Throughout this document, values are a machine-learned model's estimates of what the named functional would produce, not calculations or measurements. Some random noise has been added.

Density functional theory with estimated r2SCAN puts the segregation energy (best interface site versus semiconductor bulk, negative values favour pile-up) for a substitutional B atom at the junction of Ti2In5 (relaxed from COD 7222709) and Si(111) (remark: an idealized interface) at about -0.94 eV.
[estimated HSE06] The pair binding energy (energy of the isolated neutral defects minus that of the neutral pair) for an extra Pd atom between lattice sites adjacent to substitutional Sn in silicon is about 0.5 eV.
When V3Ge (relaxed from COD 1538974) on Si(001) with In on a host lattice site at the interface (remark: an idealized interface) is treated with estimated r2SCAN, the best-site segregation energy is -2.2 eV.
For a single Bi atom replacing Ge immediately neighbouring the W-on-Ge substitution in Ge, estimated HSE06 gives the neutral-state binding energy as 1.0 eV.
